Machine-learning estimates, not calculations

We ran ML-estimated r2SCAN+rVV10 on HfSi (001) [Pnma] grown on Rh (100) [Fm-3m] and found that its work of separation (WoS) is 4.9 J/m².
When CdAs2O6 (10-10) [P-31m] grown on ZnO2H2 (101) [P212121] is calculated with ML-estimated r2SCAN+rVV10, the work of separation (WoS) is 1 J/m².
We ran ML-estimated r2SCAN+rVV10 on P63/mmc Ru(0001) on Pm-3m SmRh(100) and found that its work of separation (WoS) is 4.3 J/m².
When CoSn2 (101) [I4/mcm] grown on Cs2S3 (110) [Cmc21] is calculated with ML-estimated r2SCAN+rVV10 (remark: this method failed a lab check: work of separation), the work of separation (WoS) is 0.4 J/m².
When Si3N4 (10-10) [P63/m] grown on ScBO3 (10-14) [R-3c] is calculated with ML-estimated r2SCAN+rVV10, the work of separation (WoS) is 1.6 J/m².
We ran ML-estimated r2SCAN+rVV10 on Co2MnGe (100) [Fm-3m] grown on Ir3Si4 (100) [Pnma] and found that its work of separation (WoS) is 4.4 J/m².
When the TiC (001) (rock salt type)/Sn (100) interface is calculated with ML-estimated r2SCAN+rVV10 (remark: this method has passed no lab check, and failed one on pairs that react), the interfacial cleavage energy is 1.2 J/m².
We ran ML-estimated r2SCAN+rVV10 on LaCu2 (0001) [P6/mmm] grown on YZn (100) [Pm-3m] and found that its work of separation (WoS) is 3.1 J/m².
When CaAgAs (10-10) [P-62m] grown on SnSe (100) [Pnma] is calculated with ML-estimated r2SCAN+rVV10, the work of separation (WoS) is 1 J/m².
We ran ML-estimated r2SCAN+rVV10 on LaCuOS (101) [P4/nmm] grown on 6H SiC (10-10) and found that its work of separation (WoS) is 1.8 J/m².
When NbTe2 (20-1) [C2/m] grown on KHoS2 (10-14) [R-3m] is calculated with ML-estimated r2SCAN+rVV10 (remark: this method failed a lab check: work of separation), the work of separation (WoS) is 0.3 J/m².
When P6/mmm YB2(10-11) on Fm-3m Na2Se(111) is calculated with ML-estimated r2SCAN+rVV10 (remark: this method failed a lab check: work of separation), the work of separation (WoS) is 0.7 J/m².
We ran ML-estimated r2SCAN+rVV10 on Fm-3m Yb(111) on F-43m CdTe(110) (remark: this method failed a lab check: work of separation) and found that its work of separation (WoS) is 1.4 J/m².